Estimates, from a fitted model

For each compound: ML-estimated band gap [eV]; ML-estimated thermal expansion coefficient α [10⁻⁶/K]; ML-estimated formation enthalpy [eV atom⁻¹]
monoclinic C$_{9.5}$B$_{0.5}$H$_8$ (No. 14) 3.2 31.6 0.04
Be$_2$Cl$_{26}$Cs$_{16}$Mn$_3$ 5.5 33.3 -2.14
Eu$_{0.98}$Sr$_{0.02}$Mg$_2$Bi$_2$ 0.29 14.1 -0.70
Pr$_2$Nd$_2$SO$_9$ 5.0 11.6 -3.30
Cs$_2$Sn$_{0.99}$Ga$_{0.01}$I$_{5.97}$ 1.3 39.3 -1.06
orthorhombic Ge$_{0.85}$Si$_{0.15}$S (No. 62) 1.8 13.2 -0.42
Sr2VCoO6 1.1 10.6 -2.62
Ag$_3$As$_{0.15}$Sb$_{0.85}$Se$_3$ 1.7 17.8 -0.17